These calculated values have been blurred a little, so none is exact

approximate HSE06 predicts that interstitial H next to interstitial H in HfO2 in Pca21 has a (0/2-) CTL above the VBM of 4.2 eV.